Estimates, from a fitted model

ML-estimated electrical resistivity [μΩ-cm]
Y1.8Er0.2CoGe8, 79
Mg54Cu16.96Ni0.04, 9.2
Ba1 O3 W1, 19.9
Al3 Gd1 Ni2 Pd2, 31.2
Cu1 Nb3 S6, 275
orthorhombic Ge4 Ni9 (Cmcm, orthorhombic), 44.3
Ag0.95Sb0.05, 6.6
Pb2 Ti4 Zn1, 116